To the reader: each result here is what a machine-learned model estimates the named functional would give, not a calculation or measurement. Some random noise has been added.

For the total binding energy (neutral cluster relative to all its separate neutral parts, positive if bound) for a complex of one vacancy and three Sn and one S on adjoining lattice sites in germanium, the estimated HSE06 value is 3.56 eV.
In the estimated HSE06 description of the nearest-neighbour configuration of the Pt interstitial and the O_i defect in Hf0.5Zr0.5O2 in hafnia's polar orthorhombic form, with Hf and Zr in alternate (001) planes, the pair stabilization energy (energy saved by combining two neutral defects into a neutral complex) is 3.6 eV.
In this work, the defect binding energy (pair and separate parts all uncharged, positive means bound) for a pair of adjacent defects in θ-Al2O3 comprising the Pt-on-Al substitution and Bi on the O sublattice at the estimated HSE06 level is about 1.57 eV.
Question: For a complex of Ta at a site normally held by Ga and the vanadium-on-Ga substitution at nearest-neighbour separation in GaSb (F-43m), what is the neutral-pair binding energy (positive when the pair is more stable than its separate neutral parts) in estimated HSE06? Answer: 0.6 eV.
Evaluating the incremental binding energy (separate cluster and interstitial minus the combined complex, all neutral) for the complex formed when interstitial N joins the vacancy-dopant cluster Te2V in Si with estimated HSE06 gives about 2.88 eV.
Using estimated r2SCAN, we find that the interface segregation energy (referenced to the dopant inside the semiconductor, negative if the best interface site attracts it) for Al at an interstitial site at an interface site in the Mo/Si(111) stack (remark: an idealized interface) is about -2.9 eV.
The table lists the estimated r2SCAN+rVV10 relaxed work of separation (impurity left on the energetically preferred surface) for the Pd(111)-on-tungsten carbide-type MoC(10-10) interface carrying 7.3 S atoms per square nanometre (remark: this method has passed no lab check, and failed one on pairs that react) as 1.5 J/m2.
Estimated HSE06 predicts the pair dissociation energy (energy needed to split the neutral pair into isolated neutral defects) for As occupying one Hf site with the V_Hf defect as its nearest neighbour in monoclinic HfO2 to be 4.1 eV.
In estimated r2SCAN+rVV10, the relaxed work of separation (cost per unit area of detaching the film, with the impurity on the more favourable face) associated with the Ag(001)/bixbyite-type Sc2O3(110) stack with 2.2 atoms/nm² of N between the layers (remark: this method failed a lab check: a work of adhesion's change between two substrates) is 1.1 J/m2.
Estimated pair stabilization energy (energy saved by combining two neutral defects into a neutral complex) for the Al-on-Ca substitution directly beside Br on the F sublattice in fluorite CaF2 (estimated HSE06): 1.15 eV.
Note that the estimated HSE06 binding energy (neutral pair relative to its separate neutral parts, positive if bound) for zinc-blende ZnTe with the Sc interstitial sitting right next to the C_Te substitutional defect is about 3.27 eV.
For the S monovacancy and Sb occupying one S site side by side in monolayer WS2, estimated HSE06 gives the neutral binding energy (referenced to the two isolated neutral defects, positive if pairing is favoured) as about 0.7 eV.
For a system consisting of a complex of one vacancy and four S on adjoining lattice sites in Si with an extra Ni atom between lattice sites attached (remark: all defects neutral), the estimated HSE06 stepwise interstitial binding energy is 0.4 eV.
The interfacial work of separation obtained with estimated r2SCAN for an overlayer of In(101) on C-ended ζ-Fe2N-type W2C(110) with B at a dose of 5.0e14 cm^-2 at the buried interface (remark: not checked against measurements) is 1.12 J/m2.
[estimated r2SCAN] The best-site segregation energy (interface minus semiconductor interior) for Au2Ga (relaxed from COD 1510410) on Si(110) with the Sb-on-Si substitution at the interface (remark: an idealized interface) is -0.75 eV.
